Machine-learning estimates, not calculations

## NiAs(10-10) [P6_3/mmc] on top of Ge2As2Te5(0001) [P-3m1]
ML-r2SCAN+rVV10 results
remark: this method failed a lab check: work of separation
work of separation: 0.42 J/m²

## La(001) on CeO2(111) (fluorite structure)
ML-r2SCAN+rVV10 results
remark: this method failed a lab check: a work of adhesion's change between two substrates
work of separation: 2.35 J/m²

## P21/c Ba2TiO4(001) on P63/mmc LiO(10-10)
ML-r2SCAN+rVV10 results
work of separation: 1.02 J/m²

## LiZnN(100) [F-43m] on top of CaO(100) [Fm-3m]
ML-r2SCAN+rVV10 results
work of separation: 1.65 J/m²